ML-r2SCAN+rVV10 predicts that KPBr6 in C2/c has a formation energy from the elements of -0.75 eV atom⁻¹.

ML-r2SCAN on a learned potential's paths gives migration of the Mg interstitial in MgCl2 (magnesium chloride) in I41/amd (ion charge: 2, path: the easiest) an E_mig of 0.68 eV.